Approximate values from a learned model for possibly hypothetical materials (not calculations)

Ba6Sr2Ga3Cu12Ni8Sn13 (R3m) by ML-DFT-r2SCAN → predicted band gap 0.0 eV
In5Zr2La (Immm) by ML-DFT-r2SCAN → predicted band gap 0.0 eV